{"formula": "junction between InxGa1−xAs (x = 0.4375) and AlAs1−xSbx (x = 0.5625), coherently strained to (001)-oriented In0.35Ga0.65As", "xc": "ML-HSE06+SOC", "predicted first layer's gap [eV]": 0.73}
{"formula": "junction between Ge and GaAs1−xPx (x = 0.4375), coherently strained to (110)-oriented Ge", "xc": "ML-HSE06+SOC", "predicted first layer's gap [eV]": 0.72}
{"formula": "Hg0.5625Cd0.4375Se/CdSe0.6875Te0.3125 on GaSb(001)", "xc": "ML-HSE06+SOC", "predicted first layer's gap [eV]": 0.391}
{"formula": "junction between InxGa1−xAs (x = 0.5625) and MgS1−xSex (x = 0.5625), coherently strained to (110)-oriented GaAs", "xc": "ML-HSE06+SOC", "predicted first layer's gap [eV]": 0.69}
{"formula": "junction between GaAs and InxGa1−xP (x = 0.6875), coherently strained to (001)-oriented InP", "xc": "ML-HSE06+SOC", "predicted first layer's gap [eV]": 0.65}
{"formula": "junction between Ge1−xSnx (x = 0.03125) and AlAs, coherently strained to (001)-oriented GaAs", "xc": "ML-HSE06+SOC", "predicted first layer's gap [eV]": 0.61}
{"formula": "junction between Al0.125Ga0.875As0.375Sb0.625 and Zn0.75Cd0.25S0.8125Te0.1875, coherently strained to (110)-oriented In0.25Al0.125Ga0.625As", "xc": "ML-HSE06+SOC", "predicted first layer's gap [eV]": 0.76}
{"formula": "junction between HgxMg1−xSe (x = 0.625) and MgSe, coherently strained to (110)-oriented GaSb", "xc": "ML-HSE06+SOC", "predicted first layer's gap [eV]": 0.90}
{"formula": "junction between In0.1875Al0.8125As0.8125P0.1875 and AlxGa1−xAs (x = 0.25), coherently strained to (001)-oriented Hg0.625Cd0.375S", "xc": "ML-HSE06+SOC", "predicted first layer's gap [eV]": 1.64}
{"formula": "junction between In0.75Ga0.25Sb0.5P0.5 and InxGa1−xAs (x = 0.0625), coherently strained to (110)-oriented In0.25Ga0.75As", "xc": "ML-HSE06+SOC", "predicted first layer's gap [eV]": 0.514}
{"formula": "junction between In0.3125Al0.6875As0.5P0.5 and Si1−xGex (x = 0.46875), coherently strained to (110)-oriented GaAs", "xc": "ML-HSE06+SOC", "predicted first layer's gap [eV]": 1.91}
{"formula": "junction between InxGa1−xAs (x = 0.0625) and InxAl1−xAs (x = 0.6875), coherently strained to (001)-oriented GaAs", "xc": "ML-HSE06+SOC", "predicted first layer's gap [eV]": 1.18}
{"formula": "GaAs0.6875Sb0.3125/In0.6875Al0.3125As0.875P0.125 on InP(001)", "xc": "ML-HSE06+SOC", "predicted first layer's gap [eV]": 0.61}
{"formula": "junction between In0.3125Al0.6875As0.6875P0.1875Sb0.125 and Hg0.125Cd0.8125Mg0.0625Se, coherently strained to (001)-oriented GaSb", "xc": "ML-HSE06+SOC", "predicted first layer's gap [eV]": 1.18}
{"formula": "junction between InxGa1−xAs (x = 0.125) and ZnS1−xSex (x = 0.75), coherently strained to (001)-oriented Zn0.3125Mg0.6875S", "xc": "ML-HSE06+SOC", "predicted first layer's gap [eV]": 1.12}
{"formula": "junction between In0.125Al0.875P0.6875Sb0.3125 and Si1−xGex (x = 0.53125), coherently strained to (110)-oriented Si0.75Ge0.25", "xc": "ML-HSE06+SOC", "predicted first layer's gap [eV]": 0.79}
{"formula": "In0.25Ga0.75Sb/Al0.3125Ga0.6875Sb on InP(001)", "xc": "ML-HSE06+SOC", "predicted first layer's gap [eV]": 0.419}
{"formula": "junction between AlAs1−xPx (x = 0.375) and Si1−xGex (x = 0.75), coherently strained to (001)-oriented Si0.25Ge0.75", "xc": "ML-HSE06+SOC", "predicted first layer's gap [eV]": 1.86}
{"formula": "junction between Si1−xGex (x = 0.0625) and Si0.5Ge0.375Sn0.125, coherently strained to (001)-oriented Si0.75Ge0.25", "xc": "ML-HSE06+SOC", "predicted first layer's gap [eV]": 0.97}
{"formula": "junction between InxGa1−xP (x = 0.625) and ZnSe, coherently strained to (001)-oriented In0.1875Al0.8125P", "xc": "ML-HSE06+SOC", "predicted first layer's gap [eV]": 1.79}
{"formula": "junction between Hg0.125Cd0.6875Mg0.1875Te and CdS1−xTex (x = 0.625), coherently strained to (001)-oriented CdTe", "xc": "ML-HSE06+SOC", "predicted first layer's gap [eV]": 1.32}
{"formula": "junction between GaP and Si1−xGex (x = 0.59375), coherently strained to (001)-oriented Si0.875Ge0.125", "xc": "ML-HSE06+SOC", "predicted first layer's gap [eV]": 1.90}
{"formula": "junction between ZnxCd1−xSe (x = 0.1875) and In0.625Al0.125Ga0.25As, coherently strained to (001)-oriented GaSb", "xc": "ML-HSE06+SOC", "predicted first layer's gap [eV]": 1.40}
{"formula": "junction between Si1−xGex (x = 0.5) and Si1−xGex (x = 0.9375), coherently strained to (001)-oriented Si0.25Ge0.75", "xc": "ML-HSE06+SOC", "predicted first layer's gap [eV]": 0.84}